Values estimated by a neural network for possibly hypothetical materials (not simulated directly)

ML-DFT (r2SCAN) run on LaPtCuIn2 in P4/nmm finished: interband part of Im ε(ω) at a photon energy of 5 eV = 7.17
ML-DFT (r2SCAN) run on Mo2Ag3 in I4/mmm finished: interband part of Im ε(ω) at a photon energy of 5 eV = 6.86
ML-DFT (r2SCAN) run on Sr2ScZn3 in Imm2 finished: interband part of Im ε(ω) at a photon energy of 5 eV = 4.02
ML-r²SCAN+rVV10 run on TiNb4S8 in P63/mmc finished: interband part of Im ε(ω) at a photon energy of 5 eV = 10.2